Estimates for ideal, clean interfaces

{"formula": "fcc Pt(111)/bcc Nb(100)", "xc": "ML-r2SCAN+rVV10", "work of separation [J/m²]": 5.42}
{"formula": "cubic SrTl(110)/cubic YPt₃(100)", "xc": "ML-r2SCAN+rVV10", "work of separation [J/m²]": 3.15}
{"formula": "η′-Cu₆Sn₅(001)/tetragonal NbPd₃(101)", "xc": "ML-r2SCAN+rVV10", "work of separation [J/m²]": 3.29}
{"formula": "fcc Cu(111)/antifluorite Rh₂P(100)", "xc": "ML-r2SCAN+rVV10", "work of separation [J/m²]": 3.75}